Task: estimate the ML-DFT (r2SCAN) result for Hf2InCo2 (P4/mbm).
Answer: hydrostatic bulk modulus 136 GPa

Task: estimate the ML-DFT (r2SCAN) result for Y2Au2Cu (Immm).
Answer: hydrostatic bulk modulus 92 GPa

Task: estimate the ML-DFT (r2SCAN) result for Sr2Pd3As3 (Cmcm).
Answer: hydrostatic bulk modulus 82 GPa

Q: What does ML-DFT (r2SCAN) give for Li2La2Si5Ir2Pd3 (P4mm)?
A: The hydrostatic bulk modulus is 117 GPa.